| Crystal | Space group | Theory | Wavelength of the reflectance dip [nm] |
|---|---|---|---|
| VMoSe₂ | P4/mmm, tetragonal | ML-DFT (r2SCAN) | 486 |
| Er4SiTe3 | Cmmm | ML-r2SCAN+rVV10 | 533 |
| La3YP5 | P63/mcm | ML-r2SCAN+rVV10 | 581 |
| K2SnNb3O9 | Pmm2 | ML-DFT (r2SCAN) | 608 |